Machine-learning estimates, not calculations

estimated r2SCAN+rVV10 predicts that PtCoO2(01-12) grown on LiI(100) (remark: this method failed a lab check: work of separation) has a work of separation of 0.69 J/m².
estimated r2SCAN+rVV10 gives I-42m Cu2ZnGeS4(001) on Pnma Sr3SiO(010) a work of separation of 1.41 J/m².
estimated r2SCAN+rVV10 gives Al(110) grown on t-HfO2(101) (remark: this method failed a lab check: work of separation) a work of separation of 1.11 J/m².
estimated r2SCAN+rVV10 predicts that Ti2C(111) grown on Lu(0001) has a work of separation of 3.85 J/m².
estimated r2SCAN+rVV10 gives SnO2(100) grown on TbN(100) a work of separation of 1.53 J/m².
estimated r2SCAN+rVV10 predicts that TiAl3(101) grown on Mg2SiO4(100) (remark: this method failed a lab check: work of separation) has a work of separation of 1.25 J/m².
estimated r2SCAN+rVV10 gives the interface between Li(110) and Sc-terminated ScB2(0001) (aluminium diboride type) (remark: this method has passed no lab check, and failed one on pairs that react) a work of separation of 1.61 J/m².
estimated r2SCAN+rVV10 gives Pb2ZrTiO6(100) [perovskite (110)] grown on SrHfO3(001) a work of separation of 2.67 J/m².
estimated r2SCAN+rVV10 gives Zn(0001) grown on Ag2O(100) (remark: this method failed a lab check: work of separation) a work of separation of 2.06 J/m².
estimated r2SCAN+rVV10 gives SrO(100) grown on SnSb2Te4(0001) a work of separation of 0.4 J/m².
estimated r2SCAN+rVV10 predicts that CdBr2(0001) [4H polytype] grown on TlCl(110) has a work of separation of 0.25 J/m².
estimated r2SCAN+rVV10 gives KrF2(112) grown on CsF(110) a work of separation of 0.46 J/m².